# Values estimated by a neural network for real and hypothetical materials

We ran ML-DFT (r2SCAN) on crystalline MoC on an a-SiO₂ substrate (remark: a learned potential made the glass) and found that its unrelaxed work of adhesion is 0.72 J/m^2.